Estimates for ideal, clean interfaces

* Pm-3m HoHg(110) on Pm-3m TmTl(111): ML-estimated r²SCAN+rVV10 interfacial work of separation 1.97 J m-2
* Ni2In3(10-10)/Sr2Sn(001) junction: ML-estimated r²SCAN+rVV10 (remark: this method failed a lab check: work of separation) interfacial work of separation 1.67 J m-2
* NiFe2O4(100) [spinel (110)]/LiAlGe(110) junction: ML-estimated r²SCAN+rVV10 interfacial work of separation 2.35 J m-2
* Fm-3m LaS(100) on I4/mmm Hf3Te2(001): ML-estimated r²SCAN+rVV10 interfacial work of separation 0.79 J m-2
* V(110)/SrCuAs(11-20) junction: ML-estimated r²SCAN+rVV10 (remark: this method failed a lab check: work of separation) interfacial work of separation 2.42 J m-2
* Sc2C(0001)/trigonal GeO2(10-10) junction: ML-estimated r²SCAN+rVV10 (remark: this method failed a lab check: work of separation) interfacial work of separation 4.57 J m-2
* PdSi(101)/LaCuO2(11-20) junction: ML-estimated r²SCAN+rVV10 (remark: this method failed a lab check: work of separation) interfacial work of separation 0.98 J m-2
* P4/nbm BaAl2Te4(100) on P-3m1 CaCd2Sb2(10-11): ML-estimated r²SCAN+rVV10 interfacial work of separation 0.3 J m-2
* TaTe4(100)/ZrH2(101) junction: ML-estimated r²SCAN+rVV10 interfacial work of separation 0.95 J m-2
* Nb(110)/GdScO3(001) junction: ML-estimated r²SCAN+rVV10 (remark: this method failed a lab check: work of separation) interfacial work of separation 2.45 J m-2
* FeNi3(110)/Pt2Te3(0001) junction: ML-estimated r²SCAN+rVV10 interfacial work of separation 1.97 J m-2
* Nb(110)/Ca(110) junction: ML-estimated r²SCAN+rVV10 interfacial work of separation 1.75 J m-2
* HfN(100)/ScB2(10-11) junction: ML-estimated r²SCAN+rVV10 interfacial work of separation 2.12 J m-2
* Pm-3n V3Sb(110) on P3121 GeO2(01-11): ML-estimated r²SCAN+rVV10 (remark: this method failed a lab check: work of separation) interfacial work of separation 3.75 J m-2
* Pm-3m Ti3AlN(110) on Cmcm TiSi2(001): ML-estimated r²SCAN+rVV10 interfacial work of separation 4.11 J m-2
* MgAu(110)/NiSb2(010) junction: ML-estimated r²SCAN+rVV10 interfacial work of separation 1.29 J m-2
* CuSe2(010)/MgAl2C2(0001) junction: ML-estimated r²SCAN+rVV10 (remark: this method failed a lab check: work of separation) interfacial work of separation 0.94 J m-2
* Cs(110)/Ir4Si5(001) junction: ML-estimated r²SCAN+rVV10 interfacial work of separation 1.13 J m-2
* Fd-3m NdPt2(100) on Fm-3m Au(111): ML-estimated r²SCAN+rVV10 interfacial work of separation 2.62 J m-2
* Ga2AsP(001) [zincblende (100)]/monoclinic Al2O3(100) junction: ML-estimated r²SCAN+rVV10 interfacial work of separation 0.53 J m-2
* TiGa3(001)/YIr2(100) junction: ML-estimated r²SCAN+rVV10 interfacial work of separation 4.25 J m-2
* P42/mnm ZnF2(100) on Pnma PbBr2(100): ML-estimated r²SCAN+rVV10 interfacial work of separation 0.41 J m-2
* Zn(0001)/scheelite-structured HfGeO4(112) interface: ML-estimated r²SCAN+rVV10 (remark: this method failed a lab check: a work of adhesion's change between two substrates) interfacial work of separation 1.08 J m-2
* BaTe2(101)/Ba2TiO4(010) junction: ML-estimated r²SCAN+rVV10 interfacial work of separation 0.6 J m-2
* CaCrO4(101)/RbDyO2(0001) junction: ML-estimated r²SCAN+rVV10 interfacial work of separation 0.52 J m-2
* Pd(111)/FeB-structured TiB(101) interface: ML-estimated r²SCAN+rVV10 (remark: this method has passed no lab check, and failed one on pairs that react) interfacial work of separation 4.09 J m-2
* TaN(11-20) (P-62m)/Ca2Ga2O5(010) junction: ML-estimated r²SCAN+rVV10 (remark: this method failed a lab check: work of separation) interfacial work of separation 1.7 J m-2
* Al(100)/YCuS2(100) junction: ML-estimated r²SCAN+rVV10 (remark: this method failed a lab check: work of separation) interfacial work of separation 0.71 J m-2
* I4/mcm Pt3Ge(101) on P63/mmc GaS(0001): ML-estimated r²SCAN+rVV10 (remark: this method failed a lab check: work of separation) interfacial work of separation 0.59 J m-2
* Pm-3m TiRu(110) on P213 RhSi(100): ML-estimated r²SCAN+rVV10 interfacial work of separation 4.1 J m-2
* Ba2ZnSb2(011)/rhombohedral MoS2(0001) junction: ML-estimated r²SCAN+rVV10 interfacial work of separation 0.36 J m-2
* LaMg2(111)/K2Pt(111) junction: ML-estimated r²SCAN+rVV10 (remark: this method failed a lab check: work of separation) interfacial work of separation 1.32 J m-2